Neural-network predictions for real and hypothetical materials (not calculations).

Calculations on CdInSn2 (P212121) with ML-r2SCAN yield an E_f of 0.07 eV per atom.